Estimates, from a fitted model

Columns: ML-estimated index n; ML-estimated formation enthalpy [eV/at.]; ML-estimated thermal conductivity [W/(m K)]
CaCl$_{0.5}$Br$_{0.5}$F = 1.69 -3.41 1.9
RbBa2Pd2F9 = 1.54 -2.93 1.3
Mo$_{3}$Mg$_{2}$Cs$_{2}$O$_{12}$ = 1.72 -2.35 1.6
SrSe2PbO6 = 1.91 -1.61 1.2
Sr0.95Ba0.05I2 = 1.91 -1.96 0.78
CuB2F8 = 1.33 -2.67 2.4
Pt(CH3)2Cl2 = 1.75 -0.31 1.6
Li$_{0.75}$Cs$_{0.25}$I = 1.83 -1.51 0.62